Surrogate-model predictions

zinc-blende CdTe (space group F-43m), vacancy of Cd next to interstitial Li by surrogate HSE06 -> Eb for Fermi level at the conduction band minimum (positive if bound) 0.9 eV
3C-silicon carbide, Pd–Co complex (Pd_C–Co_i) by ML-predicted HSE06 -> Eb for Fermi level at the conduction band minimum (positive if bound) 1.67 eV